Machine-learning estimates, not calculations

{"formula": "NiO(100) [Fm-3m]/Rh2S3(010) [Pbcn] stack", "xc": "estimated r²SCAN+rVV10", "work of separation [J/m²]": 1}
{"formula": "PrMg(100) [Pm-3m]/La(100) [Fm-3m] stack", "xc": "estimated r²SCAN+rVV10", "work of separation [J/m²]": 1.6}
{"formula": "V6Si5(011) [Ibam]/LaMg3(110) [Fm-3m] stack", "xc": "estimated r²SCAN+rVV10", "work of separation [J/m²]": 2.4}
{"formula": "I4/m Zr5Te4(100) on R-3c LaAlO3(10-14)", "xc": "estimated r²SCAN+rVV10", "remark": "this method failed a lab check: work of separation", "work of separation [J/m²]": 0.7}